ML-r²SCAN gives Os2ZrCa2Cd3 (space group Amm2) an energy of cohesion of 3.82 eV/atom. ML-r²SCAN gives Ca2Pd4CuB3 (space group P-4m2) a lowest plasmon energy of 12.0 eV.